Surrogate-model predictions

NiS(10-11)/Na2PtO2(011) by ML-predicted r2SCAN+rVV10 (remark: this method failed a lab check: work of separation) → ideal work of separation (W_sep) 0.72 J m-2
In(101)/Ni3N(0001) by ML-predicted r2SCAN+rVV10 → ideal work of separation (W_sep) 2.99 J m-2